Estimates for ideal, clean interfaces

Task: estimate the estimated r2SCAN+rVV10 result for HoHg(100) (Pm-3m) on a MgSc2S4(100) (Fd-3m) substrate (remark: this method failed a lab check: work of separation).
Answer: work of separation per unit area 2.1 J m-2

Q: What does estimated r2SCAN+rVV10 give for P4/mmm FeNi(001) on I4/mmm Sr4As2O(001) (remark: this method failed a lab check: work of separation)?
A: The work of separation per unit area is 1.2 J m-2.

Q: What does estimated r2SCAN+rVV10 give for a film of Ga(010) on PbWO4(001) (scheelite structure) (remark: this method failed a lab check: a work of adhesion's change between two substrates)?
A: The interface separation energy is 0.5 J m-2.

Q: What does estimated r2SCAN+rVV10 give for NbP(001) (I41md) on a NdMg2(100) (Fd-3m) substrate?
A: The work of separation per unit area is 2.9 J m-2.

Q: What does estimated r2SCAN+rVV10 give for Os(0001) (P63/mmc) on a Cu6Sn5(100) (C2/c) substrate?
A: The work of separation per unit area is 3.4 J m-2.

Q: What does estimated r2SCAN+rVV10 give for NbAu2(10-10) (P6/mmm) on an YGe3(001) (Cmcm) substrate?
A: The work of separation per unit area is 3.1 J m-2.

Q: What does estimated r2SCAN+rVV10 give for Ta4AlC3(0001) (P63/mmc) on a TiAl3(112) (I4/mmm) substrate?
A: The work of separation per unit area is 4.1 J m-2.

Q: What does estimated r2SCAN+rVV10 give for Co2FeAl(110) (Fm-3m) on a LaRh2(100) (Fd-3m) substrate?
A: The work of separation per unit area is 3.3 J m-2.

Q: What does estimated r2SCAN+rVV10 give for CoPt(101) (P4/mmm) on a ZrSi2(021) (Cmcm) substrate?
A: The work of separation per unit area is 3.6 J m-2.

Task: estimate the estimated r2SCAN+rVV10 result for Ti3Ge(101) (I-4) on a Co(0001) (P63/mmc) substrate.
Answer: work of separation per unit area 3.9 J m-2

Q: What does estimated r2SCAN+rVV10 give for ThGe(100) (Fm-3m) on a LiRhO2(0001) (R-3m) substrate (remark: this method failed a lab check: work of separation)?
A: The work of separation per unit area is 0.6 J m-2.

Q: What does estimated r2SCAN+rVV10 give for P63/mmc Mg(10-10) on Fd-3m MgCu2(110)?
A: The work of separation per unit area is 2.1 J m-2.

Task: estimate the estimated r2SCAN+rVV10 result for ZnAl2O4(110) (Fd-3m) on a CuBSe2(101) (I-42d) substrate.
Answer: work of separation per unit area 1.2 J m-2

Q: What does estimated r2SCAN+rVV10 give for Tc(10-10) (P63/mmc) on a CoSi(110) (P213) substrate?
A: The work of separation per unit area is 4.3 J m-2.

Q: What does estimated r2SCAN+rVV10 give for R-3c NdAlO3(11-20) on F-43m GaN(110)?
A: The work of separation per unit area is 2.1 J m-2.

Q: What does estimated r2SCAN+rVV10 give for MgB2(10-11) (P6/mmm) on a NiGe(101) (Pnma) substrate?
A: The work of separation per unit area is 2.6 J m-2.

Task: estimate the estimated r2SCAN+rVV10 result for YF3(010) (Pnma) on a Cu3TaS4(110) (P-43m) substrate.
Answer: work of separation per unit area 0.4 J m-2

Q: What does estimated r2SCAN+rVV10 give for Pd(111) (Fm-3m) on a Nb21S8(110) (I4/m) substrate?
A: The work of separation per unit area is 4.7 J m-2.

Q: What does estimated r2SCAN+rVV10 give for Ta(110) (Im-3m) on a Li3Sb(110) (Fm-3m) substrate (remark: this method failed a lab check: work of separation)?
A: The work of separation per unit area is 2.2 J m-2.

Q: What does estimated r2SCAN+rVV10 give for Pb(111) on Y-ended YB2(0001) (aluminium diboride structure) (remark: this method has passed no lab check, and failed one on pairs that react)?
A: The interface separation energy is 1.8 J m-2.

Q: What does estimated r2SCAN+rVV10 give for Zr5Ge3(10-10) (P63/mcm) on a RuAl(100) (Pm-3m) substrate?
A: The work of separation per unit area is 5.3 J m-2.

Q: What does estimated r2SCAN+rVV10 give for TaIr3(110) (Pm-3m) on an InGaO3(11-20) (P63/mmc) substrate (remark: this method failed a lab check: work of separation)?
A: The work of separation per unit area is 2.9 J m-2.

Q: What does estimated r2SCAN+rVV10 give for La2BiO2(103) (I4/mmm) on a Pt(110) (Fm-3m) substrate?
A: The work of separation per unit area is 2.4 J m-2.

Task: estimate the estimated r2SCAN+rVV10 result for a film of Sr(001) on Na2O(110) (antifluorite structure) (remark: this method failed a lab check: a work of adhesion's change between two substrates).
Answer: interface separation energy 1 J m-2